Surrogate-model predictions for materials that may not exist (not simulated directly).

Within ML-r2SCAN+rVV10, tetragonal Rb<sub>3</sub>Cd<sub>2</sub>Br<sub>7</sub> in I4/mmm (remark: without LO-TO splitting) is found to have a top optical phonon of 185 cm-1.
Within ML-r²SCAN, the N impurity in Ta at T = 650 K is found to have a free energy of segregation to grain boundaries of -1.28 eV.
amorphous Si78Al22 oxide was studied in ML-r2SCAN+rVV10 (remark: a learned potential made the glass), where its Young's modulus equals 74 GPa.
CdWAsPSe2 in P3m1 was studied in ML-r²SCAN, where its electronic permittivity by r2SCAN equals 13.2.